Neural-network predictions for known or invented materials (not simulated directly).

PdF2-type MgF₂, O substitutional on F | an ML model of the study of a defect (r2SCAN, against HSE06's band edges) (remark: further charges may be stable) | formation energy of the defect with the Fermi level at mid-gap, under growth conditions that favour it: 1.66 eV
As3 Sb1 Se6 (P2₁/m, #11), H at an interstitial site, at the chemical potential limit most favorable to the defect | ML-r2SCAN+rVV10 with HSE06 band edges (remark: further charges may be stable) | E_form (EF at midgap): 1.09 eV
Ag₂B₂H₂C₂N (R3̄, #148), C-site vacancy, at the chemical potential limit most favorable to the defect | ML-r2SCAN with HSE06 band edges (remark: further charges may be stable) | E_form (EF at midgap): 3.26 eV
Cs1 K3 Sb2 Zn1 (P6₃/mmc, #194), O substitutional on Sb, at the chemical potential limit most favorable to the defect | ML-r2SCAN+rVV10 with HSE06 band edges (remark: further charges may be stable) | E_form (EF at midgap): 1.58 eV
Ca1 Mg3 N4 Si1 (I4₁/a, #88), Li substitutional on Mg, at the chemical potential limit most favorable to the defect | ML-r2SCAN with HSE06 band edges (remark: further charges may be stable) | E_form (EF at midgap): 0.51 eV
Cu1 Nb3 O8 (P2₁/c, #14), Zr substitutional on Nb, at the chemical potential limit most favorable to the defect | ML-r2SCAN with HSE06 band edges (remark: further charges may be stable) | E_form (EF at midgap): -0.29 eV
As2 Mg3 Sb6 Si4 (Fm3̄m, #225), Si-site vacancy, at the chemical potential limit most favorable to the defect | ML-r2SCAN+rVV10 with HSE06 band edges (remark: further charges may be stable) | E_form (EF at midgap): 1.48 eV
La2 Mo1 O6 (P2₁2₁2₁, #19), Zr substitutional on La, at the chemical potential limit most favorable to the defect | ML-r2SCAN with HSE06 band edges (remark: further charges may be stable) | E_form (EF at midgap): -0.24 eV